Neural-network predictions for possibly hypothetical materials.

Calculations on single-layer GaTe supported on graphite with ML-r2SCAN+rVV10 with HSE06 band edges (remark: this method failed a lab check) yield an electron barrier height of 1.0 eV.
Calculations on samarium nickel phosphide (SmNiP) [P6₃/mmc, No. 194] with ML-hybrid DFT (HSE06) (remark: 4f levels left out) yield a predicted band-gap energy of 0.0 eV.
With ML-DFT (r2SCAN), we obtain for Hf2Nb6Mo [P-1] a free-carrier plasma frequency of 4.9 eV.
Calculations on ordered BaTe₀.₅S₀.₅ [R3m, No. 160] (at 300 K) with ML-r2SCAN+rVV10 yield a lattice thermal conductivity without isotope scattering of 2.6 W/(m·K).
Calculations on a silver vacancy defect in MgAg₂SiS₄ [I4̄2m, No. 121] with ML-r2SCAN+rVV10 with HSE06 band edges (remark: further charges may be stable) yield an acceptor ionization energy (0/−) of 0.3 eV.
With ML-r2SCAN+rVV10 with HSE06 band edges, we obtain for a trigonal SrMg₂As₂(101̄1)/tetragonal SnO₂(100) stack, lattice match 2 a valence band offset of SrMg₂As₂ with respect to SnO₂ of 3.3 eV.
Calculations on substitutional tin on the indium site in ordered InSb₀.₅As₀.₂₅P₀.₂₅ [Cmce, No. 64] (in the growth that favours it most) with ML-r2SCAN+rVV10 with HSE06 band edges (remark: further charges may be stable) yield a formation energy with the Fermi level at midgap of 0.1 eV.
Calculations on substitutional cobalt on the calcium site in orthorhombic Ca₂Ge with ML-r2SCAN with HSE06 band edges (remark: further charges may be stable) yield an acceptor ionization energy (0/−) of 0.3 eV.
Calculations on scandium bismuth telluride (Sc₅Bi₄Te) [Cmme, No. 67] with ML-vdW-DF3-opt2 yield a predicted band-gap energy of 0.0 eV.
With ML-DFT (r2SCAN), we obtain for a (101)-oriented surface of silver scandium oxide (Ag₄Sc₂O₅) [Pnna, No. 52] an E_vac − E_VBM of 5.3 eV.
With an ML model of a dielectric-dependent hybrid with spin–orbit coupling, we obtain for Y0.5Bi0.5ScO3/PbTiO3 on SrTiO3(001) (remark: this method failed a lab check) a conduction band offset of PbTiO₃ with respect to Y₀.₅Bi₀.₅ScO₃ of -1.7 eV.
With ML-DFT (r2SCAN), we obtain for the (21-30) surface of CaScCuAs2 [P63mc] a surface energy γ of 1.1 J/m².
Calculations on Pm-3m ScAl3(100) on Pnma SrCaSi(100) with ML-r2SCAN+rVV10 (remark: this method failed a lab check) yield a work of separation per unit area of 1.1 J/m².
With ML-DFT (r2SCAN), we obtain for a (210)-oriented surface of Pt-Au-Zn compound Pt₅Au₄Zn₂ [P1̄, No. 2] a surface energy γ of 1.3 J/m².
With ML-G0W0 with spin-orbit coupling, we obtain for potassium beryllium tin selenide (K₂BeSnSe₄) [I4̄2m, No. 121] a predicted band-gap energy of 3.3 eV.
Calculations on Pd(001) bonded to orthorhombic perovskite-structured LaGaO₃(120) with ML-r2SCAN+rVV10 with HSE06 band edges yield an electron barrier height of 3.0 eV.